Calculated results with some random noise added

approximate HSE06 gives Au occupying one Si site immediately neighbouring P at a site normally held by Si in diamond cubic Si (Fd-3m) a binding energy for Au_Si(0) + P_Si(+1) → Au_Si–P_Si(+1) of 0.62 eV.

approximate HSE06 gives P at a site normally held by C directly beside the N-on-C substitution in 4H-SiC a pair binding energy at total charge +1 of 0.12 eV.